Learned estimates of DFT results

At the ML-DFT-r2SCAN level, Ti3CuZn (P21/m) shows a max. atomic-sphere spin moment m_s of 0.79 Bohr magnetons.
At the ML-DFT-r2SCAN level, PuPd5Ag2 (I4/mmm) shows a max. atomic-sphere spin moment m_s of 4.64 Bohr magnetons.